Estimated by a model fitted to DFT

crystal  space group  case  theory  result
4H-silicon carbide  P63mc  H-Cr pair (H_i–Cr_i)  ML-estimated HSE06 hybrid DFT  E_b (energy released on pairing) for Cr_i^+2 + H_i^+1 → (Cr_i-H_i)^+3 -0.44 eV
HfO2  Pca21  As on O's site next to interstitial Cu  ML-estimated HSE06 hybrid DFT  E_b (energy released on pairing) for As_O^-1 + Cu_i^+1 → (As_O-Cu_i)^0 0.9 eV
alpha-alumina  R-3c  Zn-Sn pair (Zn_Al–Sn_Al)  estimated HSE06 hybrid DFT  E_b (energy released on pairing) for neutral defects 5.56 eV